Estimates for ideal, clean interfaces

{"compound": "I4/m Nb5Se4(100) on P21/c TaON(100)", "method": "estimated r²SCAN+rVV10", "remark": "this method failed a lab check: work of separation", "work of separation [J/m^2]": 1.15}
{"compound": "Cmcm YGe(001) on P6/mmm ScB2(10-11)", "method": "estimated r²SCAN+rVV10", "work of separation [J/m^2]": 1.97}
{"compound": "TaBO₄(100)/ThO₂(110)", "method": "estimated r²SCAN+rVV10", "work of separation [J/m^2]": 1.2}
{"compound": "ZrRu(100)/TiSb₂(112)", "method": "estimated r²SCAN+rVV10", "work of separation [J/m^2]": 3.49}
{"compound": "PtSe₂(0001)/hexagonal NbN(10-11)", "method": "estimated r²SCAN+rVV10", "work of separation [J/m^2]": 2.08}
{"compound": "CaTi₂O₄(010)/TiN(100)", "method": "estimated r²SCAN+rVV10", "work of separation [J/m^2]": 2.28}
{"compound": "AlAs(110)/PtP₂(100)", "method": "estimated r²SCAN+rVV10", "work of separation [J/m^2]": 1.7}
{"compound": "Pt₂Te₃(0001)/PtGe₂(010)", "method": "estimated r²SCAN+rVV10", "work of separation [J/m^2]": 0.77}
{"compound": "HfN(100)/ScGe₂(001)", "method": "estimated r²SCAN+rVV10", "work of separation [J/m^2]": 2.27}
{"compound": "hexagonal ZnS(10-10) [4H polytype]/Zr₂N₂S(0001)", "method": "estimated r²SCAN+rVV10", "work of separation [J/m^2]": 1.16}
{"compound": "HfH₂(101)/InVO₄(010)", "method": "estimated r²SCAN+rVV10", "remark": "this method failed a lab check: work of separation", "work of separation [J/m^2]": 1.97}
{"compound": "Pm-3m KMgH3(110) on Fm-3m K2Te(110)", "method": "estimated r²SCAN+rVV10", "work of separation [J/m^2]": 0.5}
{"compound": "Mg(0001) on Ta-ended Ta2AlC(0001) (211 MAX structure)", "method": "estimated r²SCAN+rVV10", "remark": "this method has passed no lab check, and failed one on pairs that react", "work of separation [J/m^2]": 3.15}
{"compound": "BiO₂(100)/NaAlF₄(010)", "method": "estimated r²SCAN+rVV10", "work of separation [J/m^2]": 0.64}
{"compound": "Sc₂Te₃(001)/AgBr(100)", "method": "estimated r²SCAN+rVV10", "work of separation [J/m^2]": 0.65}
{"compound": "TaNi₃(100)/MgGeN₂(100)", "method": "estimated r²SCAN+rVV10", "remark": "this method failed a lab check: work of separation", "work of separation [J/m^2]": 3.1}